AlNi₂Re₂Sc₆Si₄ [P1] was studied in ML-r2SCAN meta-GGA, where its bulk modulus equals 130 GPa.
Within ML-r2SCAN with HSE06 band edges, a Mn-on-Hf substitution in Hf₃O₈Sn [P2] (remark: further charges may be stable) is found to have an acceptor ionization energy (0/−) of 2.8 eV.
Zr3MoSi4O16 [Pmm2] was studied in ML-r2SCAN meta-GGA, where its ΔH_f equals -3.1 eV atom⁻¹.
Within ML-r2SCAN meta-GGA, Y5AsSe4 [Pbca] is found to have a bulk resistivity at room temperature of 33 μΩ·cm.
Within ML-r2SCAN meta-GGA, Ga₂Si₂Tb [P-3m1] is found to have a bulk resistivity at room temperature of 18 μΩ·cm.
A Cl-on-Te substitution in GeKTe₃ [P-31m] (growth conditions most conducive to defect formation) was studied in ML-r2SCAN+rVV10 with HSE06 band edges (remark: further charges may be stable), where its defect formation energy at mid-gap equals 0.8 eV.
Within ML-r2SCAN+rVV10, Pd(001) on BiOCl(001) (matlockite structure) (remark: this method failed a lab check) is found to have a W_sep of 0.7 J m-2.
Within ML-r2SCAN+rVV10, a Fd-3m HfMo₂(111)/P6₃/m Si₃N₄(0001) stack, coincidence cell 2 (remark: this method failed a lab check) is found to have a W_sep of 4.6 J m-2.
amorphous Hf70Y16Mo14 oxide was studied in ML-r2SCAN+rVV10 (remark: a learned potential made the glass), where its formation energy per atom equals -3.5 eV atom⁻¹.
Within ML-r2SCAN meta-GGA, the copper–nickel anti-site defect pair in CuNi₄TiZn₈ [C2/m] (charge: 0) is found to have an antisite pair formation energy (nearby sites) of -0.2 eV.
A Ba-on-Zn substitution in O₆P₂Zn [C2/c] (growth conditions most conducive to defect formation) was studied in ML-r2SCAN with HSE06 band edges (remark: further charges may be stable), where its defect formation energy at mid-gap equals 2.8 eV.
Bi₁₈In₃₅OP₁₈ [Pm] was studied in ML-r2SCANh, where its ΔH_f equals -0.2 eV atom⁻¹.
SiCOH glass (atomic ratio Si:C:O:H = 4:39:7:50, ρ = 1.902 g/cm³) was studied in ML-r2SCAN+rVV10 (remark: a learned potential made the glass), where its Young's modulus E equals 84 GPa.
BeHg₃Te₄ [I-42m] was studied in ML-r2SCAN meta-GGA, where its bulk modulus equals 45 GPa.
the BMnTa₂(331) surface [Fm-3m] was studied in ML-r2SCAN meta-GGA, where its WF equals 4.4 eV.
P6/mmm ScB₂(0001) deposited on P4mm BaTiO₃(100) was studied in ML-r2SCAN+rVV10 with HSE06 band edges (remark: this method failed a lab check), where its electron injection barrier equals 0.1 eV.
Y3N [P-3m1] was studied in ML-r2SCAN meta-GGA, where its shear modulus equals 32 GPa.
Within ML-HSE06 + spin-orbit coupling, the CdSe/MgSe interface grown on Zn₀.₃₇₅Cd₀.₆₂₅Se(001) (remark: this method failed a lab check) is found to have a band offset VBM(first layer) − VBM(second layer) of 0.9 eV.
Within ML-r2SCAN meta-GGA, Ba15RuO16 [Im-3m] is found to have a bulk modulus of 79 GPa.
PbZr0.75Sn0.25O3/NaTa0.5Sb0.5O3 on PbSnO3(001) was studied in an ML model of a dielectric-dependent hybrid + spin-orbit coupling (remark: this method failed a lab check), where its band offset CBM(second layer) − CBM(first layer) equals 0.0 eV.
Within ML-r2SCAN+rVV10, EuFrSb [P4/nmm] (remark: without LO-TO splitting) is found to have a top zone-centre optical mode of 141 cm⁻¹.
Zn7Fe22O40 [Cm] was studied in ML-r2SCAN+U, where its hole effective mass m_p* equals 2.7 m0.
AuFeGa₂O₄ [P-6m2] was studied in ML-HSE06 hybrid DFT, where its high-frequency relative permittivity equals 6.4.
Within ML-r2SCAN+rVV10 with HSE06 band edges, Pm-3m VIr₃(110) deposited on I-42d CdGeAs₂(110) (remark: this method failed a lab check) is found to have an electron injection barrier of 0.0 eV.